## Be4Se3S (space group Pmn21)
ML-r2SCAN meta-GGA results
predicted electronic band gap: 3.68 eV

## MnZn6Al intermetallic (space group P4/mmm)
ML-DFT (PBEsol) results
predicted electronic band gap: 0.00 eV

## Cs3V2AsW3O18 (space group P-1)
ML-r2SCAN meta-GGA results
predicted electronic band gap: 2.97 eV

## Y2NHCl2 (space group Ibam)
ML-r2SCAN meta-GGA results
predicted electronic band gap: 3.40 eV